ML-r2SCAN meta-GGA gives CaZnAg₂W₄O₁₆ (P-1, No. 2) an elastic stiffness C11 of 162 GPa. ML-r2SCAN meta-GGA predicts that YTa₄Nb₄In₅Mo₃ (C2/m, No. 12) has an elastic stiffness C11 of 222 GPa. ML-r²SCAN+rVV10 and r²SCAN predicts that CuAlP₂Se₆ (R3, No. 146) has an elastic stiffness C11 of 119 GPa. ML-r2SCAN meta-GGA predicts that SrZnGe2 (Cmcm) has an elastic stiffness C11 of 90 GPa. ML-r2SCAN meta-GGA predicts that K₃Na₃NdGd₂Ta₃O₁₅ (P4/nmm, No. 129) has an elastic stiffness C11 of 189 GPa. ML-r2SCAN meta-GGA predicts that hilgardite-type Eu₂B₅O₉Cl has an elastic stiffness C11 of 185 GPa. ML-r2SCAN meta-GGA predicts that lanthanum silver tin silicide (La₂Ag₂SnSi) (P-6m2, No. 187) has an elastic stiffness C11 of 142 GPa. ML-r2SCAN meta-GGA predicts that Nd₃Y₄Sn₁₃Mo₄Pt₂ (C2/m, No. 12) has an elastic stiffness C11 of 167 GPa.